At the ML-r²SCAN+rVV10 level, the yttrium titanium fluoride YTiF$_7$ (Pmmn) shows a modulus of rigidity of 33.8 GPa.